Estimates from a network trained on simulations for materials that may not exist:

Q: What does ML-HSEsol give for zinc diarsenide in P4$_1$2$_1$2, no. 92?
A: The formation energy is -0.23 eV per atom.